Machine-learning estimates, not calculations

Within ML-predicted HSE06, the N_i defect with one P atom in place of a host Ga atom as its nearest neighbour in wurtzite GaN is found to have an equilibrium binding energy at the valence band's top of -1.26 eV. Within ML-HSE06, K on Hf's site next to interstitial O in HfZrO4 (Pc) (an ordered alloy) is found to have a fixed-charge binding energy (q = -3) of 0.87 eV. Within ML-estimated HSE06, a nearest-neighbor pair of titanium replacing a silicon atom and aluminum at a carbon site in 4H-SiC is found to have a binding energy (positive if they attract) (Al_C(+1) + Ti_Si(0) → Al_C–Ti_Si(+1)) of 0.75 eV. Ni at an interstitial site paired with an interstitial Ni atom at nearest-neighbour distance in Si-I was studied in estimated HSE06, where its binding energy (positive if they attract) (Ni_i(0) + Ni_i(0) → Ni_i–Ni_i(0)) equals 0.12 eV. The nearest-neighbour configuration of N on the O sublattice and a single C atom replacing O in bixbyite Y2O3 was studied in ML-HSE06, where its pair binding energy for a Fermi level at mid-gap equals 3.43 eV. Within surrogate HSE06, one Li atom in place of a host Hf atom paired with the H_i defect at nearest-neighbour distance in HfO2 (Pca21) is found to have a complex binding energy with E_F at mid-gap of 1.48 eV. A nearest-neighbor pair of In replacing an Al atom and Be in place of one Al atom in wurtzite AlN was studied in ML-HSE06, where its pair binding energy at total charge -1 equals 0.08 eV. Within surrogate HSE06, Ta in place of one In atom paired with the Ga vacancy in CuAu-I ordered InGaAs2 (P-4m2) (an ordered alloy) is found to have a fixed-charge binding energy for Ta_In(+2) + v_Ga(-2) → Ta_In–v_Ga(0) of 1.23 eV.